According to ML-r2SCAN with HSE06 band edges, the GaN(10-10)/ScGa interface (remark: this method failed a lab check) has an n-type Schottky barrier of 0.83 eV.
According to ML-r2SCAN+rVV10, Ta(110) bonded to ZrSi(111) (remark: this method failed a lab check) has a separation work of 3.96 J m⁻².
According to an ML model of a dielectric-dependent hybrid+SOC, the β-Ga1.25Al0.75O3/β-Al0.5In0.25Ga1.25O3 heterojunction, strained to β-Al0.5In0.5GaO3 (−201) (remark: this method failed a lab check) has a band offset VBM(β-Al0.75Ga1.25O3) − VBM(β-Al0.5In0.25Ga1.25O3) of -0.17 eV.
According to ML-DFT (r2SCAN), a neutral O vacancy in LiV2Ag3Ir2O9 in P4/mmm (O-rich) has a formation energy E_f of 2.99 eV.
According to ML-hybrid DFT (HSE06), Ag2AlO4 in I4_1/a, #88 has an ε_∞ of 7.29.
At the ML-DFT (r2SCAN) level, AgAs2 in C2/m, #12 shows an estimated band gap of 0.00 eV.
According to ML-DFT (r2SCAN), C2NbSc (001) in Pmm2, #25 has a surface energy γ of 1.75 J m⁻².
At the ML-r2SCAN with HSE06 band edges level, lithium in an interstitial position in AlCuGeS4 in I-4, #82 (in the growth that favours it most) (remark: further charges may be stable) shows a defect formation energy at mid-gap of 0.94 eV.
According to ML-DFT (r2SCAN), the Ir–Ge exchange defect in GeIr3 in P6_3/mmc, #194 (charge: 0) has a site-exchange energy for two neighboring atoms of 0.90 eV.
At the ML-DFT (r2SCAN) level, BaGe2Ru2 in Fddd, #70 shows a ħω_p of 1.55 eV.
According to an ML model of the study of adsorption in HSE06+D4 (starting from r2SCAN's structures), LiP4Sc3 (100) in I4/mmm, #139 has an energy change on hydrogen adsorption using the HSE06 hybrid functional with Grimme's D4 dispersion of -0.58 eV.
According to ML-DFT (r2SCAN), Br3NaSr in Cmcm, #63 has a lattice contribution to the thermal conductivity at 300 K (directional average, single isotope per element, r2SCAN + BTE) of 0.71 W/(m·K).
At the ML-r2SCAN, quasi-harmonic to first order level, BO3Tb in R-3c, #167 shows an average linear CTE at 300 K (r2SCAN) of 2.8 ppm/°C.
At the ML-r2SCAN+rVV10, from the Fermi surface level, Ce3K4LiS8 in R-3, #148 shows an average plasma frequency of 0.27 eV.
At the ML-hybrid DFT (HSE06) level, BiFe6Te8 in Fm-3m, #225 shows an estimated band gap of 0.00 eV.
At the ML-DFT (r2SCAN) level, Ca6Mg5Zr in Immm, #71 shows an estimated band gap of 0.00 eV.
At the ML-r2SCAN+rVV10 with HSE06 band edges level, tetragonal AgGaSe2(101) contacted by trigonal Ti6O(0001) (remark: this method failed a lab check) shows an n-type Schottky barrier of 0.18 eV.
At the ML-r2SCAN+D3 level, non-crystalline Se-S-Ge-Si-Ga (26 at.% S, 20 at.% Ge, 8 at.% Si and 7 at.% Ga, balance Se) (remark: a learned potential made the glass) shows an estimated bandgap energy with band tails omitted of 1.92 eV.
According to ML-r2SCAN+rVV10, chalcopyrite MgGeAs2(001) deposited on orthorhombic MoO3(100) (remark: this method failed a lab check) has an ideal work of separation (W_sep) of 1.02 J m⁻².
At the ML model of the study of a defect (r2SCAN, against HSE06's band edges) level, a manganese-for-aluminum substitution in Al3N4Y in Cm, #8 (remark: further charges may be stable) shows a defect formation energy (DFE) with E_F at the center of the band gap, under defect-favoring growth conditions of 0.27 eV.
According to ML-DFT (r2SCAN), Br6InO18Rb3 in P-1, #2 has an electron band mass of 2.13 m₀.
According to ML-r2SCAN+rVV10 with HSE06 band edges, rhombohedral Al2O3(0001)/cubic CoAl2O4(100) has a band offset VBM(Al2O3) − VBM(CoAl2O4) of -0.93 eV.
At the ML-r2SCAN+rVV10 level, C2H6TeSBr4 in P-1 shows an electron band mass of 0.98 m₀.
At the ML-DFT (PBEsol) level, Mg4Ta3C2N4 in P4/mmm shows a bulk resistivity at room temperature of 24.5 uOhm cm.